Machine-learning estimates, not calculations

When platinum(111) on a dizirconium silicide (001) substrate is calculated with ML-predicted r²SCAN+rVV10, the interface separation energy is 5.6 J m⁻².
We ran ML-predicted r²SCAN+rVV10 on lanthanum copper oxysulfide (102) on a calcium sulfide (100) substrate and found that its interface separation energy is 1.07 J m⁻².
We ran ML-predicted r²SCAN+rVV10 on Pm-3n Mo3Ga(110) on I4/mcm Co2B(211) and found that its interface separation energy is 4.64 J m⁻².
We ran ML-predicted r²SCAN+rVV10 on Pbam Y4C5(010) on Pm-3m MgAu(110) and found that its interface separation energy is 1.82 J m⁻².
When P4/mmm FePt(001) on Fm-3m LaP(100) is calculated with ML-predicted r²SCAN+rVV10 (remark: this method failed a lab check: work of separation), the interface separation energy is 2.42 J m⁻².
When silicon(100) on a magnesium germanide (111) substrate is calculated with ML-predicted r²SCAN+rVV10, the interface separation energy is 1.33 J m⁻².
We ran ML-predicted r²SCAN+rVV10 on bismuth iridate (111) on a hexagonal zinc sulfide (0001)A substrate (remark: this method failed a lab check: work of separation) and found that its interface separation energy is 1.41 J m⁻².
We ran ML-predicted r²SCAN+rVV10 on ScPt3(100) on a Mo3Ge(100) substrate and found that its interface separation energy is 4.09 J m⁻².
When LaZn(110) on a lanthanum gallate (100) substrate is calculated with ML-predicted r²SCAN+rVV10 (remark: this method failed a lab check: work of separation), the interface separation energy is 2.3 J m⁻².
When GST(0001) on a manganese sulfide (100) substrate is calculated with ML-predicted r²SCAN+rVV10, the interface separation energy is 0.4 J m⁻².
We ran ML-predicted r²SCAN+rVV10 on ThNi2(10-10) on a Mo3Ga(100) substrate and found that its interface separation energy is 5.02 J m⁻².
We ran ML-predicted r²SCAN+rVV10 on P63/mmc C(0001) on P-3m1 MgO2H2(0001) (remark: this method failed a lab check: work of separation) and found that its interface separation energy is 0.26 J m⁻².
We ran ML-predicted r²SCAN+rVV10 on tantalum hemicarbide (0001) on a Cr3C(011) substrate and found that its interface separation energy is 5.37 J m⁻².
When silicon ditelluride (0001) on a Ba5Nb4O15(0001) substrate is calculated with ML-predicted r²SCAN+rVV10 (remark: this method failed a lab check: work of separation), the interface separation energy is 0.37 J m⁻².
We ran ML-predicted r²SCAN+rVV10 on Ti3AlC(110) on a hafnium trisulfide (001) substrate (remark: this method failed a lab check: work of separation) and found that its interface separation energy is 4.02 J m⁻².
When Fm-3m Pt(110) on Pnma Ir2Si(001) is calculated with ML-predicted r²SCAN+rVV10, the interface separation energy is 3.84 J m⁻².
When potassium tetrachloroplatinate (111) on an argon(111) substrate is calculated with ML-predicted r²SCAN+rVV10, the interface separation energy is 0.07 J m⁻².
When ditantalum nitride (10-10) on a magnesium dititanate (110) substrate is calculated with ML-predicted r²SCAN+rVV10 (remark: this method failed a lab check: work of separation), the interface separation energy is 2.41 J m⁻².
When SrTl(110) on a cadmium(10-11) substrate is calculated with ML-predicted r²SCAN+rVV10, the interface separation energy is 1.37 J m⁻².
We ran ML-predicted r²SCAN+rVV10 on P6/mmm SrPd5(10-10) on Fm-3m TaN(100) and found that its interface separation energy is 3.1 J m⁻².
When Ni3Sn4(001) on a niobium iron antimonide (100) substrate is calculated with ML-predicted r²SCAN+rVV10 (remark: this method failed a lab check: work of separation), the interface separation energy is 2.48 J m⁻².
We ran ML-predicted r²SCAN+rVV10 on niobium arsenide (001) on a titanium disulfide (0001) substrate (remark: this method failed a lab check: work of separation) and found that its interface separation energy is 2.74 J m⁻².
When Pm-3m ZrRh3(110) on I4/mcm TiSb2(112) is calculated with ML-predicted r²SCAN+rVV10, the interface separation energy is 3.68 J m⁻².
We ran ML-predicted r²SCAN+rVV10 on R-3c AlF3(01-12) on Pm-3m Ca3PN(110) and found that its interface separation energy is 0.66 J m⁻².